Output of a DFT surrogate for known or invented materials (not calculations)

ML-DFT (r2SCAN) run on K3AgPd2Te4 (potassium silver palladium telluride) [Pmn2_1] finished: optical dielectric constant calculated with r2SCAN = 9.1
ML-DFT (r2SCAN) run on BaZn6V4O17 (barium zinc vanadium oxide) [R-3m] finished: electronic dielectric constant = 4.30
ML-DFT (r2SCAN) run on Mg15WSi16O48 [Cm] finished: electronic dielectric constant = 3.21
ML-hybrid DFT (HSE06) run on GeNb2O7 [P1] finished: electronic dielectric constant = 4.42
ML-hybrid DFT (HSE06) run on CH3CsN2O [P212121] finished: electronic dielectric constant = 2.53
ML-HSE06, on the structure from r2SCAN+D4 run on Ag4SiP8 [I4_1/a] finished: electronic contribution to the relative permittivity at the HSE06 level = 11.1
ML-r2SCAN+U and HSE06 run on TlUF6 (thallium uranium fluoride) [P2_1/m] finished: electronic dielectric constant = 2.62
ML-DFT (r2SCAN) run on CaLi2F4 [I41/a] finished: electronic dielectric constant = 2.04